Calculated results with some random noise added

At the approximate HSE06 level, a complex of a Ga_Si substitution and interstitial Li in diamond cubic Si shows a charge-neutral pair binding energy of 1.35 eV. At the approximate HSE06 level, substitutional C on the Ga site in the first coordination shell of C on the Ga sublattice in wurtzite GaN [P63mc] shows an energy lowering upon pairing, C_Ga(+1) + C_Ga(+1) + 3 e⁻ → C_Ga–C_Ga(-1) of 2.61 eV.